We used a machine-learned model to estimate what the named method would give for every value below; these are not calculations or measurements. Some random noise has been added.

Modelling a Ru–H defect pair (Ru_{Si}–Hᵢ) in zinc blende SiGe (#216, an ordered alloy) with ML-HSE06, one finds that the E_b (energy released on pairing) for neutral defects is 1.8 eV.
Evaluating the binding energy (energy released on pairing) for neutral defects for a Ta–Te defect pair (TaSi–TeSi) in Si with ML-HSE06 gives about 1.15 eV.
The value we adopt for the ML-HSE06 interstitial trapping energy of the iron interstitial added to a cluster of one P substituted next to a vacancy in silicon (remark: all defects neutral) is about 4.14 eV.
We report the ML-HSE06 binding energy (positive if they attract) (between neutral defects) for a B interstitial defect adjacent to an Al atom occupying a Si lattice site (B(i)–Al(Si)) in zinc blende SiGe (atomically ordered alloy) as about 1.73 eV.
For the binding energy Eb (positive means attraction) for neutral pair from neutral constituents for a complex of a substitutional Nb impurity and the F interstitial in elemental silicon, the ML-HSE06 value is about 2.44 eV.
Going by ML-HSE06, the E_b (energy released on pairing) for neutral defects for the (Alᵢ–Li(Ge)) defect complex in Ge (germanium) should be about 4.1 eV.
Based on ML-HSE06, the complex binding energy (positive means attraction) for neutral pair from neutral constituents for a S–Na defect pair (S<sub>i</sub>–Na<sub>Si</sub>) in zinc-blende SiGe (an ordered alloy) is estimated at 2.4 eV.
Question: For the Ag_i–Re_Si pair in diamond cubic Si, what is the E_b (neutral defects, positive means attraction) in ML-HSE06? Answer: 2.9 eV.
With exchange and correlation described by ML-HSE06, the pair binding energy (energy cost of separating the pair) for neutral pair from neutral constituents for Al on Si's site next to Pd on Si's site in diamond cubic Si (Fd-3m) is about 0.74 eV.
Turning to Ba on Ge's site next to vanadium on Ge's site in zinc-blende SiGe (F-43m, an ordered alloy), the ML-HSE06 association energy for neutral pair from neutral constituents (positive means attraction) amounts to 1.9 eV.
